Calculated results with some random noise added

| Crystal | Space group | Case | Functional | Remark | Result |
|---|---|---|---|---|---|
| wurtzite GaN | P6$_{3}$mc | substitutional Li impurity at the Ga site adjacent to a substitutional Be impurity at the Ga site | approximate HSE06 | - | E$_{bind}$ for (Be$_\text{Ga}$–Li$_\text{Ga}$)′′ formed from Be$_\text{Ga}$′ + Li$_\text{Ga}$′ (positive means attraction) 0.47 eV |
| quartz (SiO$_{2}$) | P3$_{2}$21 | substitutional P impurity at the Si site adjacent to a substitutional Ge impurity at the Si site | approximate HSE06 | - | E$_{bind}$ for neutral defects (positive means attraction) 0.84 eV |
| cubic BAs | - | H at an interstitial site adjacent to an As antisite on the B site | approximate HSE06 | - | E$_{bind}$ for neutral defects (positive means attraction) 1.58 eV |
| m-HfO$_{2}$ | - | Cu at an interstitial site adjacent to a substitutional Sr impurity at the Hf site | approximate HSE06 | the host may rearrange around Sr_Hf–Cu_i(-3) | E$_{bind}$ for (Sr$_\text{Hf}$–Cu$_\text{i}$)′′′ formed from Sr$_\text{Hf}$′′ + Cu$_\text{i}$′ (positive means attraction) -0.21 eV |